Values estimated by a neural network for known or invented materials:

With ML-HSE06 hybrid DFT, we obtain for an Al substitutional on Si (Al_{Si}) in SiSeS (C2/m, no. 12) (remark: further charges may be stable) a (0/−1) level relative to the valence band maximum of 0.7 eV. Calculations on CaSc2Ti4MnN6 (P-3m1, no. 164) with ML-r²SCAN, quasi-harmonic to first order yield a mean linear thermal expansion coefficient at room temperature from r2SCAN of 8 10⁻⁶/K. Calculations on C2/m CoGe(100) on I41/amd Mg2NF(001) with ML-r²SCAN+rVV10 with HSE06 band edges (remark: this method failed a lab check) yield an n-type Schottky barrier height of 1.7 eV. Calculations on the (02-1) surface of Er2AlMoAu (P-1) with ML-r²SCAN+rVV10 yield a surface energy σ of 1.6 J/m^2. With ML-r²SCAN+rVV10, we obtain for CuGaI2Br2 (C2, no. 5) a heat of formation of -0.6 eV/atom. Calculations on a single niobium impurity atom in Ru (P6_3/mmc, no. 194) with ML-r2SCAN meta-GGA yield a solution energy E_sol (elemental solute reference) of -0.6 eV. With ML-r²SCAN+rVV10, we obtain for Cr(110) on NaCl(110) (rock salt structure) (remark: this method failed a lab check) an interfacial cleavage energy of 0.7 J/m^2. With ML-r²SCAN+rVV10, we obtain for Mg4ZnCdTe3S3 (Cc) (at 300 K) a lattice thermal conductivity without isotope scattering of 5 W/(m·K). Calculations on Rb2TiCu2O6 (C2/m) with ML-r2SCAN meta-GGA yield an effective mass of electrons of 2.5 m_e. With ML-r2SCAN meta-GGA, we obtain for Ti3MoC4 (I4/mmm, no. 139) a shear modulus of 215 GPa. With an ML model of the study of adsorption in HSE06+D4 (starting from r²SCAN's structures), we obtain for the (001) RbAg2Sb surface (C2/m, no. 12) a HSE06-D4 adsorption energy of CO of -0.3 eV. With ML-r²SCAN+rVV10, we obtain for two-layer Sr2CaO2Br2 (remark: this method failed a lab check) a reversible work of separation per unit interface area of 0.32 J/m^2. Calculations on the (120) surface of Cu2MgSiS4 (Pmn21) (from the bulk band edges) with ML-r2SCAN meta-GGA yield a VBM depth below vacuum of 5.1 eV. Calculations on the InGaP2(110)/HfRh3 interface with ML-r2SCAN meta-GGA yield a γ_int of -0.1 J/m^2. With ML-r2SCAN meta-GGA, we obtain for AuAl5Si4 (I-4, no. 82) a heat of formation of 0.0 eV/atom. Calculations on amorphous In39Ge10Se39Te12 with ML-r²SCAN+rVV10 (remark: a learned potential made the glass) yield a Young's modulus of elasticity of 34 GPa. With ML-r²SCAN+rVV10, we obtain for Sc3In3Se4S2 (Cmcm, no. 63) a shear modulus of 29 GPa. Calculations on AlCo3Sn4Ru4Rh4 (Amm2, no. 38) with ML-r2SCAN meta-GGA yield a bulk elastic modulus of 204 GPa. Calculations on Pnma LaAsTe(101) on Fd-3m Ge(100) with ML-r²SCAN+rVV10 (remark: this method failed a lab check) yield a work of separation (WoS) of 1.0 J/m^2. Calculations on Mg2TaSbPb2Au4Br8 (P4mm, no. 99) with ML-r2SCAN meta-GGA yield a bulk elastic modulus of 28 GPa. With ML-r²SCAN+rVV10, we obtain for K2TeCl4 (I4/mmm) an effective mass of electrons of 0.8 m_e. Calculations on a-As46S26Se23Sb5 with an ML model of a learned potential yield a ρ of 3.9 g/cm³. With ML-r2SCAN meta-GGA, we obtain for a single titanium impurity atom in body-centered cubic Mo a solution energy E_sol (elemental solute reference) of -1.0 eV. Calculations on KLiIrCl6 (P-31c, no. 163) with ML-r²SCAN+rVV10 yield a hole eff. mass of 9 m_e.